# Properties predicted by machine learning for possibly hypothetical materials

According to an ML model of a dielectric-dependent hybrid+SOC, the junction between β-In0.5Al1.5O3 and β-AlGa0.5In0.5O3 grown on β-Al0.5Ga1.5O3(001) (remark: this method failed a lab check) has an electron barrier from the first layer into the second of -0.71 eV. At the ML-DFT-r2SCAN level, BaZnGaAl2 in I4mm shows a plasma frequency of 4.58 eV. At the ML-r2SCAN+rVV10 level, C14H10CdN6Zn in P-1 shows an electron effective mass of 6.5 electron masses. According to ML-DFT-r2SCAN, AlNiGd(1 0 1) in #62 has an adsorption energy of CO by r2SCAN of -2.22 eV. According to ML-r2SCAN+rVV10, P4/mmm NbIr(100) on Pmmn Cu3Sn(001) (remark: this method failed a lab check) has a work of separation of 3.60 J/m². According to ML-r2SCAN with HSE06 band edges, the Ni4B3/Si (111) interface, with interfacial Zn (remark: this method failed a lab check) has an electron barrier of 0.58 eV. At the ML-DFT-r2SCAN level, a dilute Si solute in In in I4/mmm shows a heat of solution from its element of 1.24 eV. At the ML-DFT-r2SCAN level, Sc5Dy4As3S4 in #62 shows a bulk modulus of 92 GPa. According to ML-DFT-r2SCAN, the ZrBi/AlGaAs2 (001) interface has an interface energy of 0.23 J/m². At the ML-DFT-r2SCAN level, Zn4Zr9S3 in #194 shows a shear modulus of 58 GPa. According to ML-HSE06+SOC, the junction between InSb and Hg0.125Zn0.125Mg0.75Te grown on InAs(110) (remark: this method failed a lab check) has a hole barrier from the first layer into the second of 1.39 eV. According to ML-DFT-r2SCAN, AuCo2Sb in #123 has a bulk modulus of 138 GPa.